Approximate values from a learned model for known or invented materials (not first-principles results).

tetragonal CTe₂ (I-42d, #122) | ML-r2SCAN+rVV10 | predicted band gap 0.00 eV
amorphous Te₀.₄₂Ge₀.₂₇Si₀.₁₈Se₀.₁₃ | ML-r2SCAN+rVV10 (remark: a learned potential made the glass) | energy of formation ΔEf -0.01 eV/atom